Formula, Space group, System, Functional, Remark, Result
Fm-3m Na2Te(110) contacted by Pm-3m RuAl(110), -, -, ML-r2SCAN+rVV10 with HSE06 band edges, this method failed a lab check, n-type Schottky barrier height 0.5 eV
β-RbNdMo2O8, -, hydrogen interstitial (H_i), ML-DFT-HSE06, further charges may be stable; 4f levels left out, transition level ε(0/+) measured from the VBM 3.9 eV
La2MgGe2, P4/mbm, (211) surface, ML-DFT-PBEsol, -, E_surf 1.1 J/m^2
TlY2BiO7, No. 14, -, ML-DFT-HSE06, -, optical permittivity ε_opt 4.6
In impurity in HCP Co at T = 750 K, -, -, ML-DFT-r2SCAN, -, grain-boundary segregation free energy ΔG_seg -0.6 eV
"interface between AuSi3 and a-Al2O3, with 7 interfacial O atoms per nm²", -, -, ML-DFT-r2SCAN, a learned potential made the glass, unrelaxed W_ad 2.5 J/m^2
(0001) Mg2ScCr3Se8 surface, No. 166, from the bulk band edges, ML-DFT-HSE06, -, valence band maximum below the vacuum level 5.8 eV
Cmcm FeAl6(001) on P-4m2 Ga2AsP(001) [zincblende (100)], -, -, ML-r2SCAN+rVV10 with HSE06 band edges, this method failed a lab check, n-type Schottky barrier height 1.1 eV
Cs2Rb2V2O7, No. 12, temperature: 300 K, ML-DFT-r2SCAN, -, monoisotopic lattice thermal conductivity 0.7 W/(m K)
glassy Si0.67Hf0.33O1.77N0.15, -, -, ML-r2SCAN with HSE06's shift, a learned potential made the glass; this method failed a lab check, estimated optical band gap (Tauc) 5.4 eV
(110) neodymium tantalate surface, No. 15, from the bulk band edges, ML-DFT-r2SCAN, 4f levels left out, valence band maximum below the vacuum level 5.3 eV
"glassy P2O5–HfO2–Lu2O3–TiO2 (49.2 mol% P2O5, 31.2 mol% HfO2, 7 mol% Lu2O3, 12.5 mol% TiO2)", -, -, ML-r2SCAN+rVV10, a learned potential made the glass, Young's modulus E 66 GPa
Fm-3m LiH(100) with a P6/mmm TaB2(10-11) overlayer, -, -, ML-r2SCAN+rVV10, this method failed a lab check, W_sep 0.9 J/m^2
CaMn2F6, P-31m, -, ML-DFT-HSE06, -, estimated band gap E_g 5.1 eV
"β-Al1.25In0.25Ga0.5O3/β-(Al0.25Ga0.75)2O3 interface, pseudomorphic on β-Al0.5In0.5GaO3(−201)", -, -, an ML model of a dielectric-dependent hybrid + SOC, this method failed a lab check, conduction band offset of β-Al0.5Ga1.5O3 with respect to β-Al1.25In0.25Ga0.5O3 -0.5 eV
BaGa4O7, No. 31, nitrogen replacing oxygen (NO), ML-DFT-HSE06, further charges may be stable, transition level ε(0/+) measured from the VBM 1.0 eV